Compound	Symmetry	Case	Theory	Surface energy per unit area [J m-2]
(103)-oriented TmNdTe3 surface	Pnma	-	ML-r2SCAN+rVV10	0.69
(01-12)-oriented Ta2Ti5N8 surface	R-3m	-	ML-r2SCAN meta-GGA	1.65
(101)-oriented ZnGeSeO5 surface	P21	-	ML-r2SCAN meta-GGA	0.54
(001)-oriented ordered Ti0.5Zr0.5Pd surface	P1	-	ML-r2SCAN meta-GGA	1.69
NaYTeSe	R3m	(10-14) surface	ML-r2SCAN+rVV10	0.49
(0001)-oriented ordered Hf0.5Ti0.5O surface	R-3m	-	ML-r2SCAN meta-GGA	1.36
Ba3Bi4O9	Cc	(001) surface	ML-r2SCAN meta-GGA	0.43
CdAl2S4	I-4	(110) surface	ML-r2SCAN+rVV10	0.83